{"compound": "MoSe2(0001) [P6_3/mmc] with a Cu(110) [Fm-3m] overlayer", "method": "ML-r2SCAN+rVV10", "shortest interatomic distance across the interface [Å]": 2.43}
{"compound": "monoclinic IrP4", "space_group": "P2_1/c", "method": "ML-DFT (r2SCAN)", "400–700 nm absorption cross section per volume of a sphere in water in the small-particle limit [μm²/μm³]": 7.34}